Estimates, from a fitted model

For each compound: ML-estimated refractive index; ML-estimated Young's modulus [GPa]; ML-estimated bulk modulus [GPa]
BaTi(GeO3)3, 1.83 127 101
yttrium bismuth oxide Y3Bi5O12 (I-43m), 2.29 107 76
rubidium sodium thallium fluoride Rb2NaTlF6, 1.45 50 37.7
CaCsEuGe3O9, 1.73 92 75
lithium potassium niobium oxide Li6KNbO6, 1.81 139 84
rhodium gallium iodide Rh0.25Ga0.75I3, 2.37 17.3 11.6
H2MgO5Se, 1.60 79 47.9
BaO6Si2Zn, 1.71 104 75
F6H8IrN2, 1.54 34.1 26.5
F2S (Pbcm), 1.51 15.6 10.4
Nd2Tl3Zn3Sb5, 4.43 57 43.9
NaHgCl3(H2S)2, 1.79 16.1 14.7
Ca2Al6Ge4O19, 1.68 136 117
magnesium zinc iron oxide Mg0.3Zn0.7Fe2O4, 2.25 177 177
Dy10OSe14, 2.86 86 74
magnesium arsenide MgAs, 3.40 76 54